Predictions of a model fitted to DFT for materials that may not exist:

ML-r²SCAN run on a-SiAlON (33.9 at.% Si, 4.2 at.% Al, 37.8 at.% O and 24.2 at.% N) (remark: a learned potential made the glass) finished: predicted electronic band gap taking tail states into account = 3.7 eV
ML-r²SCAN run on LiAlGe (space group F-43m) finished: average electron effective mass = 0.3 m_e
ML-HSE run on CsAcS2 (space group P6_3/mmc), neutral sulfur vacancy (V(S)), under sulfur-rich conditions finished: formation energy E_f = 5.1 eV
ML-r²SCAN run on amorphous Ca67Sc33 oxynitride with 13% N (remark: a learned potential made the glass) finished: total dielectric constant (electronic + ionic) = 16
ML-r2SCAN+rVV10 run on ABW-type RbAlSiO4 finished: compression modulus = 53 GPa
ML-HSE run on ScCoO3 (space group P6_3/mmc) finished: predicted energy band gap = 3.4 eV
ML-r2SCAN+rVV10 run on a-Ge–Te–Se (8 at.% Ge, 10 at.% Te and 82 at.% Se) (remark: a learned potential made the glass) finished: E_form = 0.0 eV per atom
ML-r²SCAN run on MoTe9O30 (space group R-3) finished: predicted energy band gap = 1.9 eV
ML-r²SCAN run on Li8RhGe2 (space group Immm) finished: plasma frequency ω_p = 3.7 eV
ML-r²SCAN run on Nb6C5 deposited on AlSb(001) finished: energy per unit interface area = 1.4 J m-2
ML-r2SCAN+rVV10 with HSE06 band edges run on P4_12_12 TeO2(101)/Fm-3m AgCl(110) heterojunction finished: valence band offset ΔE_v (positive if lower in AgCl) = -1.3 eV
ML-r2SCAN with HSE06 band edges run on RhPb2 deposited on GaN(10-10) (remark: this method failed a lab check) finished: Φ_Bn = 1.4 eV
ML-r²SCAN run on amorphous tin germanium indium oxide (Ge/(Sn+Ge+In) = 0.32, In/(Sn+Ge+In) = 0.24) (remark: a learned potential made the glass) finished: total dielectric constant (electronic + ionic) = 13
ML-HSE06 + SOC run on SiGe (81.25% Ge)/SiGe (59.375% Ge) heterojunction on a (110) GaAs substrate (remark: this method failed a lab check) finished: valence band offset ΔE_v (positive if lower in Si0.40625Ge0.59375) = 0.1 eV
ML-r2SCAN+rVV10 run on polar orthorhombic hafnia-type HfO2(210) covered by Tl(0001) (remark: this method failed a lab check) finished: work of separation (WoS) = 0.7 J m-2
ML-HSE run on CoFe2AsO4 (space group C2/c) finished: predicted energy band gap = 0.0 eV